Calculated results with some random noise added

{"formula": "cubic Y2O3", "case": "substitutional Hf on the Y site and the Ge-on-Y substitution on neighbouring sites", "xc": "approximate HSE06", "location of ε(+2/0) above the valence band edge [eV]": 3.56}
{"formula": "diamond", "case": "B on C's site next to Sn on C's site", "xc": "approximate HSE06", "+1/0 thermodynamic level (from VBM) [eV]": 1.14}